ML estimates for known or invented materials (not first-principles results).

| Formula | Symmetry | Functional | Hole mass [m_e] |
|---|---|---|---|
| MgI2·8H2O | Cmce | ML-r2SCAN+rVV10 | 4.8 |